PbAu3O6 (space group C2) by ML-r²SCAN -> effective mass of electrons 1.88 mₑ
K2Tm2B2TeO10 (space group P21/c) by ML-r²SCAN -> effective mass of electrons 0.73 mₑ
Si4H2RbGa5O6 (space group P21/c) by ML-r2SCAN+rVV10 -> effective mass of electrons 0.58 mₑ
ZnCrO4 (space group Pna21) by ML-HSE06 with spin-orbit coupling where it matters, over all directions -> effective mass of electrons 4.7 mₑ